These calculated values have been blurred a little, so none is exact

We ran approximate DFT-HSE06 on F on O's site next to interstitial H in alpha-Al2O3 (R-3c) and found that its complex binding energy (E_F at midgap, energy released on pairing) is -0.15 eV.

When Ti_{Si}-Mg_{Si} in 4H-silicon carbide is calculated with approximate DFT-HSE06, the complex binding energy ((Mg_{Si}-Ti_{Si}) (q = -1) formed from Mg_{Si} (q = -1) + Ti_{Si} (q = 0), energy released on pairing) is 0.36 eV.

When Sc on Hf's site next to a vacancy of O in monoclinic HfO2 (P21/c) is calculated with approximate DFT-HSE06, the complex binding energy ((Sc_{Hf}-V_{O}) (q = +2) formed from Sc_{Hf} (q = 0) + V_{O} (q = +2), energy released on pairing) is 0.6 eV.

We ran approximate DFT-HSE06 on H_{i}-N_{O} in bixbyite indium(III) oxide (remark: N_O–H_i(+4) may not be converged) and found that its complex binding energy ((N_{O}-H_{i}) (q = +4) formed from N_{O} (q = +3) + H_{i} (q = +1), energy released on pairing) is -1.14 eV.

We ran approximate DFT-HSE06 on Zr_{Ga}-Be_{Ga} in beta-gallium(III) oxide and found that its complex binding energy (E_F at midgap, energy released on pairing) is 0.62 eV.

When Sr_{Hf}-La_{Hf} in ordered Hf0.5Zr0.5O2 (No. 7) (alloy in an ordered configuration) is calculated with approximate DFT-HSE06, the complex binding energy ((La_{Hf}-Sr_{Hf}) (q = -3) formed from La_{Hf} (q = -1) + Sr_{Hf} (q = -2), energy released on pairing) is -0.34 eV.

When N on O's site next to N on O's site in alpha-quartz SiO2 (P3221) is calculated with approximate DFT-HSE06 (remark: the host may rearrange around N_O–N_O(0); N_O–N_O(0) may not be converged), the complex binding energy ((N_{O}-N_{O}) (q = 0) formed from N_{O} (q = 0) + N_{O} (q = 0), energy released on pairing) is 1.14 eV.